# Properties predicted by machine learning for known or invented materials (not simulated directly)

TiRb₂P₂ in Ibam, temperature: 300 / ML-r2SCAN / average LTC at 300 K excluding isotope scattering, from r2SCAN Boltzmann transport calculations 1.71 W/m·K
nickel germanate in P4₁22, (110) surface plane / ML-r2SCAN / E_vac − E_VBM 5.33 eV
Au₁₀Zn₉MgLa₂ in Pmmm / ML-r2SCAN / formation energy from the elements -0.46 eV per atom
HfPt₃ on AlGaN₂(10-10) / ML-r2SCAN / interface energy 1.77 J/m2
Ca₃Sb₂Pt₂ in Immm, neutral V(Ca), calcium chemical potential at its upper limit / ML-r2SCAN / formation enthalpy 3.04 eV
ScMgCsBr₆ in P312 / ML-r2SCAN+rVV10 / m_h 5.1 m_0
Pb4LuO8 in P-1 / ML-r2SCAN (remark: without LO-TO splitting) / highest optical phonon frequency at Γ 597 cm⁻¹
junction between AgTa₀.₂₅Nb₀.₇₅O₃ and LaScO₃, strained to BaHf₀.₂₅Ti₀.₇₅O₃ (001) / an ML model of a dielectric-dependent hybrid + spin-orbit coupling (remark: this method failed a lab check) / hole barrier from AgTa₀.₂₅Nb₀.₇₅O₃ into LaScO₃ 0.75 eV